Estimated by a model fitted to DFT

Crystal & Space group & System & Functional & Remark & Result \\
\hline
anatase TiO$_2$ & - & Si$_{\mathrm{O}}$–Fe$_{\mathrm{Ti}}$ & ML-hybrid DFT (HSE06) & shallow levels aren't counted & E(+3/+5) - E$_{VBM}$ 2.37 eV \\
alpha-SnO & P4/nmm & Cu on Sn's site next to Y on Sn's site & ML-hybrid DFT (HSE06) & shallow levels aren't counted & E(0/+1) - E$_{VBM}$ 0.03 eV \\
C & Fd$\bar{3}$m, cubic & Fe$_{\mathrm{i}}$–N$_{\mathrm{C}}$ & ML-hybrid DFT (HSE06) & shallow levels aren't counted & E(0/+1) - E$_{VBM}$ 3.21 eV \\
monoclinic ZrO$_2$ & - & Se$_{\mathrm{O}}$–As$_{\mathrm{Zr}}$ & ML-hybrid DFT (HSE06) & shallow levels aren't counted & E(+3/+5) - E$_{VBM}$ 0.68 eV \\
monoclinic HfO2 & P21/c & As on Hf's site next to Ti on Hf's site & ML-predicted hybrid DFT (HSE06) & shallow levels aren't counted & E(+1/+2) - E$_{VBM}$ 0.3 eV \\
α-Al$_2$O$_3$ & - & Sn$_{\mathrm{Al}}$–Mg$_{\mathrm{Al}}$ & ML-estimated hybrid DFT (HSE06) & shallow levels aren't counted & E(0/+1) - E$_{VBM}$ 0.27 eV \\
h-BN & - & Zn on B's site next to Zr on B's site & estimated hybrid DFT (HSE06) & shallow levels aren't counted & E(0/+1) - E$_{VBM}$ 0.93 eV \\
wurtzite GaN & P63mc & Fe on Ga's site next to interstitial Cu & ML-predicted hybrid DFT (HSE06) & shallow levels aren't counted & E(0/+1) - E$_{VBM}$ 1.88 eV \\